Surrogate-model predictions

According to ML-predicted HSE06 hybrid DFT, O_i–Ba_Hf in baddeleyite-type hafnium dioxide has a binding energy (positive means attraction) for neutral defects of 1.6 eV.

At the estimated HSE06 hybrid DFT level, Zn_Si–Al_Si in 3C-silicon carbide shows a binding energy (positive means attraction) for neutral defects of 0.21 eV.

According to ML-HSE06 hybrid DFT, Zn_Zr–Sc_Zr in monoclinic zirconium oxide (#14) has a binding energy (positive means attraction) for Sc_Zr[-] + Zn_Zr[0] -> (Sc_Zr–Zn_Zr)[-] of 0.53 eV.

At the ML-HSE06 hybrid DFT level, Li_i–Mo_Ga in gallium(III) nitride shows a binding energy (positive means attraction) for Mo_Ga[3+] + Li_i[+] -> (Mo_Ga–Li_i)[4+] of -1.35 eV.